1. amorphous Ag48La38Sn14 oxide: ML-r2SCAN (remark: a learned potential made the glass) static dielectric constant 20
2. amorphous Ge40Sn14S46: ML-r2SCAN (remark: a learned potential made the glass) static dielectric constant 25
3. Si0.58Hf0.42O1.405N0.396 glass: ML-r2SCAN (remark: a learned potential made the glass) static dielectric constant 10
4. amorphous Sn73Ti27 oxide: ML-r2SCAN (remark: a learned potential made the glass) static dielectric constant 17
5. Si0.66Mg0.3Ga0.04O1.35N0.22 glass: ML-r2SCAN (remark: a learned potential made the glass) static dielectric constant 6.7
6. 75.4Bi2O3–24.6ZrO2 glass (mol%): ML-r2SCAN (remark: a learned potential made the glass) static dielectric constant 26
7. 31.2Nb2O5–55.1SnO2–13.8B2O3 glass (mol%): ML-r2SCAN (remark: a learned potential made the glass) static dielectric constant 15
8. 74HfO2–19ZnO–7SiO2 glass (mol%): ML-r2SCAN (remark: a learned potential made the glass) static dielectric constant 17
9. amorphous Sr57Fe43 oxide: ML-r2SCAN (remark: a learned potential made the glass) static dielectric constant 13
10. 53.8In2O3–46.2ZnO glass (mol%): ML-r2SCAN (remark: a learned potential made the glass) static dielectric constant 15
11. 76.1TiO2–13.6Ta2O5–10.2PbO glass (mol%): ML-r2SCAN (remark: a learned potential made the glass) static dielectric constant 28
12. La0.55Al0.45O1.186N0.209 glass: ML-r2SCAN (remark: a learned potential made the glass) static dielectric constant 19
13. 80HfO2–20ZrO2 glass (mol%): ML-r2SCAN (remark: a learned potential made the glass) static dielectric constant 20
14. 91La2O3–9Nb2O5 glass (mol%): ML-r2SCAN (remark: a learned potential made the glass) static dielectric constant 27
15. 67.1HfO2–19.8Na2O–13.2SrO glass (mol%): ML-r2SCAN (remark: a learned potential made the glass) static dielectric constant 14
16. amorphous Y62Hf31Zr7 oxynitride with 44% N: ML-r2SCAN (remark: a learned potential made the glass) static dielectric constant 22